{"formula": "Al2Si", "sg": "C2/m", "xc": "ML-r2SCAN", "interband ε2 (2 eV)": 34.4}